Surrogate-model predictions

4H-SiC in P63mc, complex of a vacancy on the silicon sublattice and a gold dopant on a silicon site | ML-estimated HSE06 (remark: shallow levels aren't counted) | (3-/4-) thermodynamic transition level above the valence band edge 3.13 eV
rhombohedral LaAlO3 in R-3c, complex of the lanthanum self-interstitial and a vacancy on the oxygen sublattice | estimated HSE06 | complex binding energy (V_O[0] + La_i[2+] ⇌ (V_O–La_i)[2+], energy released on pairing) 1.19 eV
wurtzite BeO, vacancy-assisted diffusion of substitutional phosphorus on oxygen sites, q=-1 | ML-r2SCAN | migration barrier 5.03 eV
monoclinic HfO2, vacancy-assisted diffusion of substitutional phosphorus on oxygen sites, q=-1 | estimated HSE06 | migration barrier 3.21 eV
monoclinic Ga2O3, complex of a potassium interstitial and a calcium dopant on a gallium site | estimated HSE06 | complex binding energy (Ca_Ga[0] + K_i[1+] ⇌ (Ca_Ga–K_i)[1+], energy released on pairing) 0.34 eV
hexagonal La2O3, complex of a hafnium dopant on a lanthanum site and a gallium dopant on an oxygen site | surrogate HSE06 | complex binding energy (Ga_O[2-] + Hf_La[1+] ⇌ (Ga_O–Hf_La)[1-], energy released on pairing) 1.28 eV
α-quartz SiO2 in P3221, Al on Si's site next to interstitial vanadium (V, which isn't a vacancy) | ML-predicted HSE06 | complex binding energy (Al_Si[1-] + vanadium_i[1+] ⇌ (Al_Si–vanadium_i)[0], energy released on pairing) 1.39 eV
InGaZnO4 in P2/m, Be on In's site next to Ti on Ga's site, an ordered alloy | estimated HSE06 | complex binding energy (Be_In[0] + Ti_Ga[1+] ⇌ (Be_In–Ti_Ga)[1+], energy released on pairing) 0.14 eV